Surrogate-model predictions

LuMg(111)/LaRh2(111) junction | estimated r2SCAN+rVV10 | work of separation W_sep: 3.51 J/m²
Ni(001) deposited on MnP-structured NiGe(011) | estimated r2SCAN+rVV10 (remark: this method has passed no lab check, and failed one on pairs that react) | work of separation W_sep: 3.31 J/m²
Cr(110) on WSi-ended W5Si3(110) (W5Si3 structure) | estimated r2SCAN+rVV10 (remark: this method has passed no lab check, and failed one on pairs that react) | work of separation W_sep: 4.61 J/m²
PtSn(10-10)/hexagonal CdS(10-10) junction | estimated r2SCAN+rVV10 (remark: this method failed a lab check: work of separation) | work of separation W_sep: 0.72 J/m²
P-1 Nb2Se9(010) on Fdd2 Ba3P4(110) | estimated r2SCAN+rVV10 | work of separation W_sep: 0.99 J/m²
Pa-3 CuS2(100) on Pm-3m KMgH3(110) | estimated r2SCAN+rVV10 (remark: this method failed a lab check: work of separation) | work of separation W_sep: 0.7 J/m²
CrB4(101)/Rh(110) junction | estimated r2SCAN+rVV10 | work of separation W_sep: 4.1 J/m²
Ta4AlC3(0001)/Au(100) junction | estimated r2SCAN+rVV10 | work of separation W_sep: 4.05 J/m²
Sr2TiO4(001)/AlAs(110) junction | estimated r2SCAN+rVV10 | work of separation W_sep: 1.12 J/m²
Au(110)/cubic GaN(100) junction | estimated r2SCAN+rVV10 (remark: this method failed a lab check: work of separation) | work of separation W_sep: 2.35 J/m²
Ni3N(10-11)/Gd2BiO2(101) junction | estimated r2SCAN+rVV10 | work of separation W_sep: 2.23 J/m²
YB2(11-20)/AlInAs2(001) [zincblende (100)] junction | estimated r2SCAN+rVV10 (remark: this method failed a lab check: work of separation) | work of separation W_sep: 2.06 J/m²